Estimates from a network trained on simulations for real and hypothetical materials (not calculations).

formula	method	unrelaxed work of separation [J/m²]
monolayer Sb2Te3 on Hf(0001)	ML-r2SCAN+rVV10	3.56
monolayer PdS2 on VSe2	ML-r2SCAN+rVV10	0.30
single-layer arsenene in contact with NiSi2(111)	ML-r2SCAN+rVV10	0.73
monolayer ZrNCl on In(001)	ML-r2SCAN+rVV10	0.29
single-layer Sb2Te3 in contact with ZrSiS	ML-r2SCAN+rVV10	0.33
single-layer MoSe2 in contact with Pb(100)	ML-r2SCAN+rVV10	0.38
monolayer α-In2Se3 (octahedral In down) on IrO2(110)	ML-r2SCAN+rVV10	0.96
monolayer MoSe2 on Tl(0001)	ML-r2SCAN+rVV10	0.48
single-layer WSi2N4 in contact with Ag(111)	ML-r2SCAN+rVV10	0.45
single-layer GaSe in contact with Sn(100)	ML-r2SCAN+rVV10	0.32
single-layer PtTe2 in contact with Au(110)	ML-r2SCAN+rVV10	1.11
monolayer PtS2 on Ni(111)	ML-r2SCAN+rVV10	1.77